Compound & Symmetry & Case & Theory & Result \\
\hline
Pb2FeGe2O7 & P-421m, no. 113 & - & ML-r²SCAN+U & me* (∥ ab) 0.5 m₀ \\
Ba2CuZn2P3 & P63/mmc, no. 194 & at T = 300 K & ML-r²SCAN & frequency at 90% cumulative lattice thermal conductivity 111 cm^-1 \\
RbSrVS4 & P21/m, no. 11 & - & ML-HSE06 & estimated minimum vertical gap between the valence and conduction bands 2.5 eV \\
ZnSe(110) deposited on perovskite HoGaO3(001) & - & - & ML-r²SCAN+rVV10 & interface dipole potential 0.9 eV \\